Surrogate-model predictions

Formula & Space group & System & Theory & Remark & Result \\
\hline
cuprite (cuprous oxide) & - & complex formed by a germanium-on-copper substitution and an yttrium-on-copper substitution (Ge$_\text{Cu}$–Y$_\text{Cu}$) & ML-estimated HSE06 hybrid DFT & shallow levels aren't counted & (2+/+) CTL above the VBM 0.8 eV \\
2H-tungsten diselenide & P6$_{3}$/mmc, hexagonal & complex formed by a carbon-on-tungsten substitution and a magnesium-on-tungsten substitution (C$_\text{W}$–Mg$_\text{W}$) & ML-HSE06 hybrid DFT & shallow levels aren't counted & (2-/3-) CTL above the VBM 1.24 eV \\
hafnon (hafnium silicate) & - & complex formed by a phosphorus-on-hafnium substitution and beryllium at an interstitial site (P$_\text{Hf}$–Be$_\text{i}$) & estimated HSE06 hybrid DFT & shallow levels aren't counted & (+/-) CTL above the VBM 4.94 eV \\
germanium (Ge) & - & complex formed by a carbon substitutional and manganese at an interstitial site (C$_\text{Ge}$–Mn$_\text{i}$) & surrogate HSE06 hybrid DFT & shallow levels aren't counted & (2+/+) CTL above the VBM 0.09 eV \\